# Surrogate-model predictions for materials that may not exist

Fr3RbTl2H6 (P-3m1) by ML-r²SCAN+rVV10 shifted to the HSE06 gap => long-wavelength refractive index 2.08
trigonal ZnGeB (P$\bar{3}$m1) by ML-r2SCAN meta-GGA => interband ε$_2$ at 1.25 eV 24.2